Surrogate-model predictions for materials that may not exist (not simulated directly):

## (100)-oriented ScCu7SiS6O surface (space group No. 44), from the bulk band edges
ML-DFT (r2SCAN) results
valence band maximum below the vacuum level: 5.13 eV

## AgMn2SnSe4 (space group I-42m)
ML-hybrid DFT (HSE06) results
predicted energy band gap: 0.73 eV

## (111)-oriented Th2CuZn surface (space group No. 38)
ML-DFT (r2SCAN) results
E_surf: 1.18 J/m2

## Ca3LaGaNi2 (space group No. 6)
ML-DFT (r2SCAN) results
predicted energy band gap: 0.00 eV

## YRh2As (space group No. 62), neutral Vac(Rh), at the Rh-rich extreme
ML-r2SCAN+rVV10 results
formation energy E_f: 1.03 eV

## Hf4Ag2C (space group No. 227), Ag–Hf antisite pair, charge: 0
ML-DFT (r2SCAN) results
site-exchange energy for two neighboring atoms: 2.00 eV

## LiMgBr3 (space group P-31m)
ML-r2SCAN+rVV10 results
CBM effective mass: 0.33 m0

## Pu3Hg3GeBi6As (space group No. 25)
ML-DFT (r2SCAN) results
remark: without LO-TO splitting
top zone-centre optical mode: 179 1/cm

## cubic PbSe(100) contacted by hexagonal Nb2AlC(0001)
ML-r2SCAN+rVV10 with HSE06 band edges results
remark: this method failed a lab check
n-type Schottky barrier height: 0.02 eV

## Ac2CdZn (space group No. 36)
ML-DFT (r2SCAN) results
B_0: 37.5 GPa

## MgCdS2 (space group No. 122)
ML-DFT (r2SCAN) results
CBM effective mass: 0.244 m0

## In2Ni3Ga (space group R-3m)
ML-DFT (r2SCAN) results
ω_p: 4.93 eV

## Sr9Ce3ScRh2S18 (space group No. 2)
ML-r2SCAN+rVV10 results
CBM effective mass: 9.5 m0

## Ag3ClF2 (space group P2)
ML-DFT (r2SCAN) results
remark: without LO-TO splitting
top zone-centre optical mode: 319 1/cm

## Zn2Al3PN6 (space group P31m), interstitial K
an ML model of the study of a defect (r2SCAN, against HSE06's band edges) results
remark: further charges may be stable
defect formation enthalpy at mid-gap E_F under the growth conditions most favourable to the defect: 8.14 eV

## (102)-oriented V5Mo4Ni surface (space group No. 123)
ML-DFT (r2SCAN) results
ΔE_ads(HCOO) at the r²SCAN level: -3.30 eV

## Al0.0625Ga0.9375As0.3125P0.6875/Al0.5625Ga0.4375Sb on GaAs(001)
ML-HSE06 with spin–orbit coupling results
remark: this method failed a lab check
ΔE_c (second layer relative to the first layer): -0.15 eV

## AgMg2InSe4 (space group No. 121), Cl(Se)
ML-DD-RSH-CAM results
remark: further charges may be stable
donor level (+/0) above E_v: 2.66 eV

## LaFeBiO6 (space group P312)
ML-r2SCAN+U and HSE06 results
static dielectric constant: 20.8

## Co3Te12Pd2Pt (space group No. 10)
ML-r2SCAN+rVV10 results
formation enthalpy: -0.25 eV atom⁻¹

## Fr3Cs3SiGeF14 (space group No. 2)
ML-DFT (r2SCAN) results
hole effective mass m_p*: 16.0 m0

## Fd-3m ZnRh2O4(100) on F-43m Li2AgSb(110)
ML-r2SCAN+rVV10 with HSE06 band edges results
ΔE_v (film relative to the substrate): -1.81 eV

## In0.4375Ga0.5625P/AlAs0.5Sb0.5 heterostructure (substrate: In0.5Ga0.5As(001))
ML-HSE06 with spin–orbit coupling results
remark: this method failed a lab check
ΔE_v (first layer relative to the second layer): -0.24 eV

## Zr2OsSn (space group Fm-3m)
ML-r2SCAN+rVV10 results
B_0: 157 GPa